Rough figures, taken from calculations and perturbed at random

formula	system	method	remark	result
monoclinic HfO2	Sn occupying one Hf site paired with Al substituting for Hf at nearest-neighbour distance	approximate HSE06	-	charge-conserving binding energy for Al_Hf(-1) + Sn_Hf(0) → Al_Hf–Sn_Hf(-1) 0.6 eV
wurtzite GaN	C_N-V_Ga pair	approximate HSE06	C_N–v_Ga(+2) can rearrange into a lower defect; C_N–v_Ga can rearrange into a lower defect	binding energy of the complex formed via C_N(+1) + v_Ga(+1) → C_N–v_Ga(+2) 4.73 eV